Estimated by a model fitted to DFT

1. Zr3O (10-11)/ZnGa2Se4 (100) interface: ML-estimated r2SCAN+rVV10 (remark: this method failed a lab check: work of separation) work of separation W_sep 2.22 J/m²